Estimates, from a fitted model

Columns: ML-estimated Debye temperature θ_D [kelvin]; ML-estimated point of fusion [K]
Ag3 Li1 Pd1 248, 1149
Al2 C1 Ca1 Si1 598, 1587
FeSn3 262, 922
Tb3InSe6 228, 1540
Nd0.52Sc0.48PdSi 313, 1716
Pd1 Sb3 (Im-3, cubic) 210, 878
Te4OW (Pmn21) 154, 916
CrN2 (chromium dinitride) 1003, 1895
Co4 Sc3 Sn6 (I4/mmm, tetragonal) 332, 1413
La2 Ru3 Si6 399, 1896
Bi2 Co2 Na1 160, 919
As4 Ge1 Te7 (P-3m1, trigonal) 193, 703
B1 Rh4 383, 1685
Au1 Nb1 Si1 333, 1770
Nb1 Ni1 Sb1 298, 1601
Hf6MoBi2 200, 1959